These calculated values have been blurred a little, so none is exact.

In the case of Al migration by the vacancy mechanism in Ag (Fm-3m, fcc, on Ag's site, paired with a vacancy of Ag), the single-vacancy formation energy from approximate r²SCAN is 1.08 eV.
The table lists the approximate r²SCAN single-vacancy formation energy for migration of the Co_Rh–V_Rh pair in rhodium (Rh) as 2.07 eV.
Based on approximate r²SCAN, the single-vacancy formation energy for migration of the W_Rh–V_Rh pair in rhodium (Rh) is estimated at about 1.43 eV.
As for migration of the Al_Ru–V_Ru pair in ruthenium (Ru), the single-vacancy formation energy with approximate r²SCAN comes out at 3.13 eV.
Applied to migration of the Ga_Ti–V_Ti pair in hcp titanium, approximate r²SCAN gives the single-vacancy formation energy as about 2.55 eV.
Q: What is the approximate r²SCAN single-vacancy formation energy for migration of the Pt_Rh–V_Rh pair in rhodium (Rh)? A: about 1.6 eV.
The approximate r²SCAN number for the single-vacancy formation energy of migration of the Zn_Pt–V_Pt pair in platinum (Pt) is 0.45 eV.
For reference, the approximate r²SCAN single-vacancy formation energy for Co migration by the vacancy mechanism in Pt (Fm-3m, fcc, on Pt's site, paired with a vacancy of Pt) (remark: In r2SCAN the guest polarises the host, so that the supercell has 24 Bohr magnetons at the lowest form, and 20 at the saddle; The program warned of saddle_point at the lowest form or on the highest hop, so an electronic state may not be the lowest) is about 0.67 eV.
The short answer is that the approximate r²SCAN single-vacancy formation energy for migration of the W_Nb–V_Nb pair in niobium (Nb) is about 2.55 eV.
Within approximate r²SCAN, the single-vacancy formation energy for migration of the Ag_Ti–V_Ti pair in hcp titanium comes to 2.01 eV.
Turning to migration of the Cu_Rh–V_Rh pair in rhodium (Rh), the approximate r²SCAN single-vacancy formation energy amounts to about 1.89 eV.
